Estimates, from a fitted model

compound | ML-estimated enthalpy of formation from the elements [eV per atom]
Nb2HgO6, -2.4
Zr₅S₃, -1.4
Cs₂Ti₃O₇, -3.0
Cs₄CdBr₆, -1.9
Ag2CdBr4, -0.76
SrRu₂, 0.11
Hf₂Cd₃S₇, -1.3
Re3Se7I7, -0.20
ZrN₂, -1.3
Li9TmSb4, -0.76
Mg₃Si₂, -0.18
Mo2.6O1.4, -0.8
Hf₈C₇ (C2/m), -1.1
Nb3Rh0.8Au0.2, -0.24
N5Al24, -0.29
RhN, 0.08
La₇Dy₃S₁₅, -2.4
Sr₂HN (R-3m), -0.74
Zr₀.₈₅Yb₀.₁₅H₁.₉₆, -0.60
Nd₂Tc₂O₇, -2.7
GeBi₆Se₁₀, -0.31
EuRhBi, -0.74
Sr3Al41W6, -0.14
As3H, 0.10
RuTiO4, -2.2
Cs₂NaAuCl₆, -1.5
Si₂Ag₂S₅, -0.63
Cu₃Mo₃Cr₂Tl₂O₁₇, -1.7
NaCS₂ (P2₁/c), -0.49
SnP₂, -0.13
HfAl₁.₉₆Zn₁.₀₄, -0.44
Ru₃N, 0.07